Estimates, from a fitted model

Columns: ML-estimated Debye temperature Θ_D [K]; ML-estimated bulk modulus [GPa]; ML-estimated Young modulus [GPa]; ML-estimated melting point [K]; ML-estimated volume per atom [Å³]
BaAu₀.₆Ge₃.₄ = 249 61 78 1117 23.6
S₀.₈Pt₀.₂Te₂ (P3̄m1, no. 164) = 183 33 45.2 772 28.0
Pd2 Sb1 Sm1 = 196 100 76 1653 19.83
As4 Be5 Na2 = 383 51 80 1434 16.66
Ge3.9Nb20.3Ru5.7Ta0.1 = 408 220 265 2192 16.61
Fe2 Pd1 (I4/mcm, no. 140) = 344 150 160 1513 13.35
In1 Pt2 S2 = 225 120 90 1309 18.79
Ba3 O6 Pd1 Zn1 = 328 110 122 1658 15.40
Ge5 La2 Ni3 = 334 110 139 1452 17.78
Tm2VAl4Ge2 = 342 90 133 1578 18.22
Re₀.₇₈Mo₀.₂₂ = 346 340 368 2764 14.89
La3MgCr (Pm-3m) = 174 37 47.5 963 30.5
BaSr₁.₉Pb₀.₁Cr₂O₈ = 348 79 92 1686 14.60
Au1 P6 Ru1 = 437 130 186 1400 16.90
Co₀.₇₅Ni₀.₂₅F₂ = 436 110 99 1328 11.52
As7 Cu9 Pt3 Sm2 = 246 110 104 1328 15.97